Estimated by a model fitted to DFT

Formula, Symmetry, Case, Theory, Remark, Transition level below conduction band (+8/+6) [eV]
monoclinic HfO2, P21/c, Mo on Hf's site next to S on O's site, surrogate hybrid DFT (HSE06), shallow levels aren't counted, 5.09